Formula; Method; Remark; Estimated gap with tail states [eV]
glassy silicon aluminum oxynitride (Al/(Si+Al) = 0.04, N/(N+O) = 0.4); ML-DFT (r2SCAN); a learned potential made the glass; 3.67
glassy Si0.84Y0.16O1.92; ML-DFT (r2SCAN); a learned potential made the glass; 4.87